Surrogate-model predictions

monoclinic HfO2, C on the Hf site paired with W on the Hf site by ML-HSE06 (remark: shallow levels aren't counted) -> transition level above valence band (-1/-2) 4.28 eV
3C-SiC, vacancy-mediated Ni_Si (V_Si partner) carrying total charge -2 by ML-r2SCAN -> diffusion barrier 3.95 eV
cubic BN, Y on B's site next to interstitial Na by ML-estimated HSE06 (remark: shallow levels aren't counted) -> +1/0 transition level relative to the CBM (downward) 0.51 eV
anatase (TiO2), Li_i defect and substitutional Si on the O site on neighbouring sites by surrogate HSE06 -> binding energy of the -1 complex 0.37 eV
diamond, W_C substitution beside O at a C site by surrogate HSE06 (remark: shallow levels aren't counted) -> -1/-2 ionization level above the VBM 5.28 eV
Si2N2O (Cmc21), vacancy-mediated chlorine diffusion, orthorhombic, on N's site, paired with a vacancy of N, charge +3 by ML-predicted r2SCAN -> diffusion barrier 4.38 eV
crystalline InGaZnO4, with Ga and Zn ordered in rows, Ge on the In sublattice adjacent to Mn at an interstitial site by ML-estimated HSE06 (remark: shallow levels aren't counted) -> transition level above valence band (+2/+1) 2.43 eV
wurtzite ZnO, single Zn interstitial and one Cl atom in an interstitial position on neighbouring sites by ML-predicted HSE06 (remark: shallow levels aren't counted) -> transition level above valence band (+3/+1) 2.2 eV
monoclinic ZrO2, lithium replacing a zirconium atom paired with substitutional silicon on the zirconium sublattice by surrogate HSE06 -> binding energy (positive if they attract) (Li_Zr(0) + Si_Zr(0) → Li_Zr–Si_Zr(0)) 1.12 eV
rock-salt MgO, N interstitial beside substitutional Ca on the Mg sublattice by ML-HSE06 (remark: shallow levels aren't counted) -> E_C − ε(0/-1) 3.44 eV
θ-Al2O3, nearest-neighbor pair of Ga substituting for Al and Cl at an O site by estimated HSE06 (remark: shallow levels aren't counted) -> transition level above valence band (+1/-1) 5.98 eV
rhombohedral LaAlO3 (R-3c), first-neighbour pair formed by Nb occupying one Al site and Si substituting for La by ML-estimated HSE06 (remark: shallow levels aren't counted) -> thermodynamic charge transition level (0/-1) from the valence band 4.58 eV